Estimates from a network trained on simulations (not calculations)

We ran ML-r2SCAN+rVV10 on Ba2ZrN (Cmcm) and found that its reflectivity (550 nm) is 40.0 %.
We ran ML-DFT (r2SCAN) on Hf3Ti3Ga4 (Pnma) and found that its reflectivity (550 nm) is 50.4 %.
When Li3AmAs2 (P-3m1) is calculated with ML-DFT (r2SCAN), the reflectivity (550 nm) is 26.3 %.
When NbNi4Rh (F-43m) is calculated with ML-DFT (r2SCAN), the reflectivity (550 nm) is 61.9 %.
When Ba2IrCuRu (P4/mmm) is calculated with ML-r2SCAN+rVV10, the reflectivity (550 nm) is 46.0 %.
When Sr7Mg4B2Pd16 (Cmmm) is calculated with ML-DFT (r2SCAN), the reflectivity (550 nm) is 51.1 %.
We ran ML-DFT (r2SCAN) on SnMgPt2Si2 (P-3m1) and found that its reflectivity (550 nm) is 55.5 %.
When Ta3Nb5 (P4/mmm) is calculated with ML-DFT (r2SCAN), the reflectivity (550 nm) is 46.1 %.
We ran ML-DFT (r2SCAN) on SrMg3Co (P21/m) and found that its reflectivity (550 nm) is 62.5 %.
When Zr4C3Sn (P63/mmc) is calculated with ML-DFT (r2SCAN), the reflectivity (550 nm) is 48.9 %.
We ran ML-DFT (r2SCAN) on Ti4AgAl5 (P4/mmm) and found that its reflectivity (550 nm) is 51.2 %.
When PrRhSe3 (Cmcm) is calculated with ML-r2SCAN+rVV10, the reflectivity (550 nm) is 39.9 %.
We ran ML-DFT (r2SCAN) on LuNb2 (P63/mmc) and found that its reflectivity (550 nm) is 60.7 %.
When Ca2AgAu (P21/m) is calculated with ML-DFT (r2SCAN), the reflectivity (550 nm) is 60.4 %.
When TaNbCrPt (Cm) is calculated with ML-DFT (r2SCAN), the reflectivity (550 nm) is 59.8 %.
When SrPdAs (P-6m2) is calculated with ML-DFT (r2SCAN), the reflectivity (550 nm) is 44.1 %.
When BaNi2Ir (R3m) is calculated with ML-DFT (r2SCAN), the reflectivity (550 nm) is 54.1 %.
When Mg4Pt2In3 (C2/m) is calculated with ML-DFT (r2SCAN), the reflectivity (550 nm) is 61.9 %.
We ran ML-DFT (r2SCAN) on Sr2Pd3Ga5 (Ibam) and found that its reflectivity (550 nm) is 63.3 %.
When Ta2Ti3NbB12 (I4/mmm) is calculated with ML-DFT (r2SCAN), the reflectivity (550 nm) is 53.9 %.
We ran ML-DFT (r2SCAN) on Sr2YCu2Si2Sn4 (Immm) and found that its reflectivity (550 nm) is 48.6 %.
When Hf2InAg (P4/mmm) is calculated with ML-DFT (r2SCAN), the reflectivity (550 nm) is 45.7 %.
We ran ML-r2SCAN+rVV10 on Gd4Pa2C3Cl6 (P4mm) and found that its reflectivity (550 nm) is 23.7 %.
When Ta2Nb6Ir (P-1) is calculated with ML-DFT (r2SCAN), the reflectivity (550 nm) is 62.1 %.
When Ta6BeNb3V2Cu4 (P1) is calculated with ML-DFT (r2SCAN), the reflectivity (550 nm) is 58.2 %.
We ran ML-r2SCAN+rVV10 on HfCu9SbS7 (Immm) and found that its reflectivity (550 nm) is 36.6 %.
When La6SbAs2S3 (C2/m) is calculated with ML-DFT (r2SCAN), the reflectivity (550 nm) is 27.4 %.
We ran ML-DFT (r2SCAN) on Cs2K2Au (P4/mmm) and found that its reflectivity (550 nm) is 38.0 %.
When Nb2PtMo (P4/mmm) is calculated with ML-DFT (r2SCAN), the reflectivity (550 nm) is 63.1 %.
When Ru2AuAl (I4/mmm) is calculated with ML-DFT (r2SCAN), the reflectivity (550 nm) is 61.6 %.
When Mg16Ni3Rh2Au (Fd-3m) is calculated with ML-DFT (r2SCAN), the reflectivity (550 nm) is 65.4 %.
We ran ML-r2SCAN+rVV10 on MgAuTe4 (Amm2) and found that its reflectivity (550 nm) is 52.1 %.